{"compound": "monoclinic La2MnInO6", "space_group": "P21/c, monoclinic", "system": "neutral indium vacancy, In-rich", "method": "ML-DFT (r2SCAN)", "formation energy [eV]": 3.23}
{"compound": "Hg0.625Zn0.375Se/In0.0625Ga0.9375Sb on Hg0.625Zn0.375Se(110)", "method": "ML-HSE06 + SOC", "remark": "this method failed a lab check", "electron barrier from the first layer into the second [eV]": 1.13}
{"compound": "monoclinic PbMnGa4S8", "space_group": "C2, monoclinic", "method": "ML-r2SCAN and HSE06", "electronic permittivity": 5.84}
{"compound": "cubic Zr4MoZn3", "space_group": "Im-3m, cubic", "method": "ML-DFT (r2SCAN)", "formation energy [eV/atom]": -0.21}
{"compound": "amorphous Ta56Hf28Nb16 oxide", "method": "ML-r2SCAN+rVV10", "remark": "a learned potential made the glass", "formation energy [eV/atom]": -3.17}
{"compound": "rhombohedral GaAlSb2", "space_group": "R3m, rhombohedral", "method": "ML-DFT (r2SCAN)", "static dielectric constant": 13.8}
{"compound": "amorphous Hf71Al24Sc5 oxynitride with 45% N", "method": "ML-r2SCAN+rVV10", "remark": "a learned potential made the glass", "density [g/cm³]": 8.48}
{"compound": "glassy Co64Y9P27", "method": "ML-DFT (r2SCAN)", "remark": "a learned potential made the glass; the modulus is about 15% above a fully relaxed glass's", "Young's modulus [GPa]": 153}
{"compound": "Al0.68Si0.32O1.048N0.408 glass", "method": "ML-DFT (r2SCAN)", "remark": "a learned potential made the glass", "formation energy [eV/atom]": -2.46}
{"compound": "monoclinic Sr2GeSe4", "space_group": "P21/m, monoclinic", "method": "ML-r2SCAN+rVV10", "hole mass [m_e]": 0.65}
{"compound": "monoclinic BiGaSe3", "space_group": "P21/m, monoclinic", "method": "ML-r2SCAN+rVV10", "formation energy [eV/atom]": -0.50}
{"compound": "MgCu2 on AlGaN2(0001)", "method": "ML-r2SCAN with HSE06 band edges", "remark": "this method failed a lab check", "electron barrier [eV]": 2.07}
{"compound": "orthorhombic Ba2Ce2O5", "space_group": "Pma2, orthorhombic", "method": "ML-DFT (r2SCAN)", "remark": "without LO-TO splitting", "highest zone-center phonon [cm-1]": 530}
{"compound": "Zn(0001) on Li3PO4(010) (lithiophosphate structure)", "method": "ML-r2SCAN+rVV10 with HSE06 band edges", "electron barrier [eV]": 4.28}
{"compound": "Sn(100)/monolayer TiS3", "method": "ML-r2SCAN+rVV10 with HSE06 band edges", "remark": "this method failed a lab check", "electron barrier [eV]": 0.23}
{"compound": "orthorhombic Sr5Se4S", "space_group": "Immm, orthorhombic", "system": "nitrogen incorporated on the selenium sublattice, in the growth that favours it most", "method": "ML-r2SCAN+rVV10 with HSE06 band edges", "remark": "further charges may be stable", "formation energy with Fermi level in mid gap [eV]": 1.52}
{"compound": "monoclinic SrCa3O4", "space_group": "C2/m, monoclinic", "method": "ML-DFT (r2SCAN)", "bulk modulus [GPa]": 109}
{"compound": "tetragonal Be2SiCN4", "space_group": "I-42m, tetragonal", "method": "ML-DFT (r2SCAN)", "remark": "without LO-TO splitting", "highest zone-center phonon [cm-1]": 1338}
{"compound": "Mg79C5N11H5 glass (2.348 g/cm3)", "method": "ML-r2SCAN+rVV10", "remark": "a learned potential made the glass", "formation energy [eV/atom]": -0.04}
{"compound": "RbBiP2Te6", "space_group": "P21", "method": "ML-r2SCAN+rVV10", "electron effective mass [m_e]": 0.87}
{"compound": "diamond(111) contacted by CoGa", "method": "ML-r2SCAN with HSE06 band edges", "remark": "this method failed a lab check", "electron barrier [eV]": 4.18}
{"compound": "Fd-3m MgSc2S4(100) on Cmce Bi2TeO6(010)", "method": "ML-r2SCAN+rVV10", "remark": "this method failed a lab check", "work of separation [J/m²]": 1.84}
{"compound": "junction between InAs0.875Sb0.125 and In0.625Al0.375As0.75Sb0.25 (substrate: InAs(001))", "method": "ML-HSE06 + SOC", "remark": "this method failed a lab check", "hole barrier from the first layer into the second [eV]": 0.08}
{"compound": "59.2SiO2·26.1Nb2O5·14.8Al2O3 glass", "method": "ML-DFT (r2SCAN)", "remark": "a learned potential made the glass", "static dielectric constant": 8.1}
{"compound": "In14Sn7As2S33", "space_group": "Cm", "method": "ML-hybrid DFT (HSE06)", "electronic permittivity": 6.61}
{"compound": "orthorhombic LaNiCo4", "space_group": "Cmcm, orthorhombic", "system": "(112) surface", "method": "ML-DFT (r2SCAN)", "adsorption energy of H by r2SCAN [eV]": -0.76}
{"compound": "In3(MoO4)2", "space_group": "F222", "method": "ML-DFT (r2SCAN)", "remark": "without LO-TO splitting", "highest zone-center phonon [cm-1]": 766}
{"compound": "SrHfO3/KNbO3 on NaTaO3(001)", "method": "an ML model of a dielectric-dependent hybrid + SOC", "remark": "this method failed a lab check", "electron barrier from the first layer into the second [eV]": -3.13}
{"compound": "aluminum containing dissolved zirconium at 800 kelvin", "method": "ML-DFT (r2SCAN)", "free energy of segregation to grain boundaries [eV]": -0.43}
{"compound": "rhombohedral Rb4Zn7Sn6Sb10", "space_group": "R3c, rhombohedral", "system": "temperature: 300", "method": "ML-DFT (r2SCAN)", "mean lattice thermal conductivity with one isotope of each element at 300 K by the Boltzmann equation in r2SCAN [W/(m K)]": 0.55}
{"compound": "Sc2MgRh3", "space_group": "P-3m1", "method": "ML-DFT (r2SCAN)", "remark": "without LO-TO splitting", "highest zone-center phonon [cm-1]": 301}
{"compound": "orthorhombic Y4HfO8", "space_group": "Cmcm, orthorhombic", "method": "ML-DFT (r2SCAN)", "shear modulus [GPa]": 55}